Surrogate-model predictions

With ML-predicted r2SCAN+rVV10, we obtain for a LaZn(100)/tetragonal BaTiO₃(100) stack (remark: this method failed a lab check: work of separation) a W_sep of 3.06 J m-2. Calculations on a CaF₂(110)/CaSO₄(100) stack with ML-predicted r2SCAN+rVV10 yield a W_sep of 0.47 J m-2. With ML-predicted r2SCAN+rVV10, we obtain for a Mo₃Ge(110)/Cr₂AlC(0001) stack a W_sep of 5.09 J m-2. Calculations on RuAl(110) on MoSi2(110) (molybdenum disilicide structure) with ML-predicted r2SCAN+rVV10 (remark: this method has passed no lab check, and failed one on pairs that react) yield a W_sep of 4.51 J m-2. Calculations on a Co₂MnGe(100)/LaRh₂(111) stack with ML-predicted r2SCAN+rVV10 yield a W_sep of 3.23 J m-2. With ML-predicted r2SCAN+rVV10, we obtain for Fm-3m ThGe(100) on Pm-3m ZrRh3(100) a W_sep of 3.93 J m-2. With ML-predicted r2SCAN+rVV10, we obtain for Pm-3m YAg(110) on R-3c Al2O3(01-12) (remark: this method failed a lab check: work of separation) a W_sep of 1.44 J m-2. With ML-predicted r2SCAN+rVV10, we obtain for a ScNi₂(110)/SrTiO₃(110) stack (remark: this method failed a lab check: work of separation) a W_sep of 1.94 J m-2. Calculations on Fm-3m CeO2(111) on P-421m BaS3(101) with ML-predicted r2SCAN+rVV10 yield a W_sep of 0.62 J m-2. With ML-predicted r2SCAN+rVV10, we obtain for a Co₂AlSi₂(0001)/Zr(101̄1) stack a W_sep of 4.3 J m-2. Calculations on a Hf₂Si(001)/MgSb₂O₆(100) stack with ML-predicted r2SCAN+rVV10 (remark: this method failed a lab check: work of separation) yield a W_sep of 5.04 J m-2. Calculations on a Co₂Si(100)/Ni(100) stack with ML-predicted r2SCAN+rVV10 yield a W_sep of 4.42 J m-2. Calculations on a Ti₂C(111)/Ti(0001) stack with ML-predicted r2SCAN+rVV10 yield a W_sep of 4.85 J m-2. With ML-predicted r2SCAN+rVV10, we obtain for the interface between RuAl(110) and Si₃N₄(101̄0) (α-silicon nitride structure) (remark: this method failed its lab check) a W_sep of 2.7 J m-2. Calculations on the interface between Li(110) and B-terminated Mo₂B(001) (CuAl2 structure) with ML-predicted r2SCAN+rVV10 (remark: this method has passed no lab check, and failed one on pairs that react) yield a W_sep of 2.4 J m-2. Calculations on a Ba₃P₂O₈(0001)/hexagonal MoS₂(0001) stack with ML-predicted r2SCAN+rVV10 yield a W_sep of 0.3 J m-2.